Crystal; Symmetry; Functional; Width of hyperbolic range [eV]
Ga3 La3 Sr1; P63/mmc; ML-r²SCAN; 0.000